Properties predicted by machine learning for real and hypothetical materials (not simulated directly).

When Ra7H7NO6Mg (space group C2/c, No. 15) is calculated with ML-r2SCAN+rVV10, the maximum longitudinal phonon frequency at the Gamma point is 2545 cm⁻¹.
We ran ML-r2SCAN shifted to the HSE06 gap on LiCa2IO6 (space group Pnnm, No. 58) and found that its predicted energy difference ΔE (absorption onset minus band gap) is 0.568 eV.